Machine-learning estimates, not calculations

[estimated r2SCAN+rVV10] Cmcm TiSi2(021) on P-62m TaN(10-11): work of separation = 2.77 J m⁻²
[estimated r2SCAN+rVV10] R-3m HgIn(01-12) on P4/mbm Hf3Si2(100): work of separation = 2.26 J m⁻²
[estimated r2SCAN+rVV10] Y(0001) on a BaO(110) (rock salt structure) substrate (remark: this method failed a lab check: a work of adhesion's change between two substrates): work of separation = 1.5 J m⁻²
[estimated r2SCAN+rVV10] hexagonal Hf₃Al₃C₅(0001)/rhombohedral B₆P(0001) (remark: this method failed a lab check: work of separation): work of separation = 3.38 J m⁻²
[estimated r2SCAN+rVV10] F-43m CuCl(100) on Fm-3m K2Se(110): work of separation = 0.81 J m⁻²
[estimated r2SCAN+rVV10] trigonal Ta₂N(0001)/hexagonal Ti₂AlN(0001): work of separation = 6.83 J m⁻²
[estimated r2SCAN+rVV10] Ir(001) on a Zr-ended CaZrO₃(010) (orthorhombic perovskite structure) substrate (remark: this method failed a lab check: a work of adhesion's change between two substrates): work of separation = 1.84 J m⁻²
[estimated r2SCAN+rVV10] monoclinic SrSiO₃(11-1)/orthorhombic Sr₂PdO₃(001): work of separation = 0.44 J m⁻²
[estimated r2SCAN+rVV10] tetragonal In(001)/cubic MgAg(111): work of separation = 1.74 J m⁻²
[estimated r2SCAN+rVV10] cubic YZn(110)/orthorhombic Rh₂S₃(100) (remark: this method failed a lab check: work of separation): work of separation = 2.87 J m⁻²
[estimated r2SCAN+rVV10] hexagonal AuSn(10-11)/tetragonal MoSi₂(110): work of separation = 2 J m⁻²
[estimated r2SCAN+rVV10] cubic CuS₂(110)/cubic ScPt₃(100): work of separation = 2.88 J m⁻²
[estimated r2SCAN+rVV10] orthorhombic SrHfO₃(010)/tetragonal AlInAs₂(001) [zincblende (100)]: work of separation = 1.28 J m⁻²
[estimated r2SCAN+rVV10] cubic HfB₁₂(100)/hexagonal Nb₃Te₄(10-10): work of separation = 1.73 J m⁻²
[estimated r2SCAN+rVV10] Aem2 Ta3S2(010) on P63/mmc Ru(10-10): work of separation = 1.81 J m⁻²
[estimated r2SCAN+rVV10] tetragonal TiH₂(101)/hexagonal Ni₃N(0001): work of separation = 3.25 J m⁻²
[estimated r2SCAN+rVV10] tetragonal Nb₄O₅(100)/W(110) (Im-3m): work of separation = 3.97 J m⁻²
[estimated r2SCAN+rVV10] P4/mmm CoPt(100) on Ibam Ba2ZnBi2(011) (remark: this method failed a lab check: work of separation): work of separation = 2.3 J m⁻²
[estimated r2SCAN+rVV10] Pm-3m Ti3AlC(100) on Pm-3m HoRh(111): work of separation = 3.47 J m⁻²
[estimated r2SCAN+rVV10] Bi(0001) on a C(110) (diamond structure) substrate (remark: this method failed its lab check): work of separation = 1.95 J m⁻²
[estimated r2SCAN+rVV10] cubic Y₂C₃(110)/cubic Rb₂Se(110) (remark: this method failed a lab check: work of separation): work of separation = 0.96 J m⁻²
[estimated r2SCAN+rVV10] monoclinic CuAl(001)/cubic Na(111): work of separation = 1.43 J m⁻²
[estimated r2SCAN+rVV10] Fm-3m Au(111) on Imm2 SrSi6N8(110) (remark: this method failed a lab check: work of separation): work of separation = 2.02 J m⁻²
[estimated r2SCAN+rVV10] Pm-3m Pd3Sn(100) on P212121 BeO2H2(011) (remark: this method failed a lab check: work of separation): work of separation = 0.63 J m⁻²